Properties predicted by machine learning

Within ML-r²SCAN+rVV10, amorphous Ni78La22 oxide (remark: a learned potential made the glass) is found to have a formation energy per atom of -2.01 eV atom⁻¹.

non-crystalline Co0.47W0.16B0.2P0.17 was studied in ML-r²SCAN (remark: a learned potential made the glass), where its formation energy per atom equals -0.09 eV atom⁻¹.

P0.18Se0.6S0.22 glass was studied in ML-r²SCAN+rVV10 (remark: a learned potential made the glass), where its formation energy per atom equals 0.03 eV atom⁻¹.

Zr0.3Ga0.28Ti0.25P0.17O1.945 glass was studied in ML-r²SCAN+rVV10 (remark: a learned potential made the glass), where its formation energy per atom equals -2.95 eV atom⁻¹.